Within ML-r²SCAN+rVV10, C<sub>12</sub>H<sub>6</sub>N<sub>2</sub>O<sub>2</sub>S<sub>2</sub> (space group P2<sub>1</sub>/c) is found to have a hole eff. mass of 4.8 m_0.
Within ML-r2SCAN, the (11-21) CoHf<sub>7</sub> surface (space group P6<sub>3</sub>/mmc) is found to have a surface energy σ of 2.00 J/m2.
the tetragonal Si<sub>3</sub>Ge(112) [diamond structure (110)]/tetragonal AlInP<sub>2</sub>(100) [zincblende (110)] heterojunction was studied in ML-r²SCAN+rVV10 with HSE06 band edges, where its valence band step from AlInP<sub>2</sub> to Si<sub>3</sub>Ge equals 0.83 eV.
Within ML-r²SCAN+U, Mn<sub>6</sub>O<sub>12</sub>Ta (space group R-3) is found to have a shear modulus of 68 GPa.